Neither calculated nor measured, every value below is a machine-learned model's estimate of what the named method would find. Some random noise has been added.

If surrogate r2SCAN is used for the Mg(0001)/Ti-terminated Ti2AlN(0001) (211 MAX structure) interface after the addition of 1/3 ML of B (remark: not checked against measurements), the resulting impurity-modified work of separation is about 3.0 J/m^2.
Within surrogate r2SCAN, the impurity-modified work of separation for the Be(0001)/Mo-terminated MoB2(0001) (rhombohedral MoB2 structure) interface with H impurities at 1.1e15 cm⁻² (remark: not checked against measurements) comes to about 2.0 J/m^2.
We report the surrogate HSE06 binding energy (positive if they attract) (between neutral defects) for the (Sn_Ti + V_Ti) complex in anatase TiO2 (I4_1/amd) as -0.3 eV.
For Zn(0001)/HfSi(111) (FeB structure) with 6.2e14 Cl atoms per square centimetre between film and substrate (remark: this method has passed no lab check, and failed one on pairs that react), the work of separation (relaxed, with the impurity staying on whichever surface gives the lower energy) expected from surrogate r2SCAN+rVV10 is about 0.47 J/m^2.
Surrogate r2SCAN predicts the interfacial work of separation (both surfaces relaxed, impurity retained by the one that binds it more strongly) for Ag(001) on PtCoO2(01-12) (delafossite structure) with 5.8 atoms of O per square nanometre trapped beneath the film (remark: not checked against measurements) to be about 1.2 J/m^2.
Q: What is the surrogate r2SCAN+rVV10 relaxed work of separation (cost per unit area of detaching the film, with the impurity on the more favourable face) for Al3Sc(111) deposited over a sheet density of 8.5e14 O atoms per cm² on TiSi(001) (FeB structure) (remark: this method has passed no lab check, and failed one on pairs that react)? A: 1.13 J/m^2.
The surrogate r2SCAN prediction for the work of separation (relaxed, with the impurity staying on whichever surface gives the lower energy) of Sn(100) on ZrO2(110) (polar orthorhombic hafnia structure) with 7.2 atoms/nm² of Cl trapped beneath the film (remark: not checked against measurements) is about 0.8 J/m^2.
As for the Na–S complex (Na_Ge–S_i) in Ge, the binding energy (positive if they attract) (between neutral defects) with surrogate HSE06 comes out at 2.3 eV.
The short answer is that the surrogate r2SCAN+rVV10 interfacial work of separation (both surfaces relaxed, impurity retained by the one that binds it more strongly) for Co(0001) deposited over 2/3 ML of N on HfO2(111) (baddeleyite structure) (remark: this method failed a lab check: a work of adhesion's change between two substrates) is 0.4 J/m^2.
The surrogate r2SCAN prediction for the segregation energy (best interface site versus semiconductor bulk, negative values favour pile-up) of an extra F atom between lattice sites at the interface of Si(100) with an overlayer of BaGe6 (relaxed from COD 4341768) (remark: an idealized interface) is -2.8 eV.
For the complex formed by an O-on-As substitution and a Sb-on-Al substitution in AlAs (aluminum arsenide), we find the surrogate HSE06 binding energy (positive if they attract) (between neutral defects) to be about 1.81 eV.
The interface segregation energy for substitutional As on the Si site at the interface that SiGe(110) forms with V5Si3 (remark: an idealized interface), according to surrogate r2SCAN, is -0.8 eV.
Property: association energy for neutral pair from neutral constituents (energy cost of separating the pair); system: the Ni_{Hf}–Ru_{i} complex in monoclinic HfO2 (P21/c, monoclinic); surrogate HSE06 value: 5.8 eV.
If you need the relaxed separation work (lower of the values for leaving the impurity on the film or on the substrate) for a layer of Cu(001) on a substrate of Al-terminated V2AlC(0001) (211 MAX structure) with a sheet density of 7.0e14 Cr atoms per cm² sandwiched between them (remark: this method has passed no lab check, and failed one on pairs that react), surrogate r2SCAN+rVV10 gives 2.95 J/m^2.
For the E_bind for neutral pair from neutral constituents (positive means attraction) of the complex formed by a gold interstitial and a chromium interstitial in monoclinic hafnium dioxide (#14), surrogate HSE06 yields about 3.14 eV.
Note that the surrogate r2SCAN dopant segregation energy (positive if the dopant prefers the semiconductor interior to every interface site) for one Ag atom in an interstitial position sitting between the CaAl2 film and the Si(100) surface (remark: an idealized interface) is about -2.4 eV.
Evaluating the separation energy per unit area (after relaxation, impurity kept on the side that minimizes the energy) for the Ag(001)-on-IrO2(101) (rutile structure) interface carrying 1.0e15 Si atoms per square centimetre (remark: this method has passed no lab check, and failed one on pairs that react) with surrogate r2SCAN+rVV10 gives about 2.1 J/m^2.
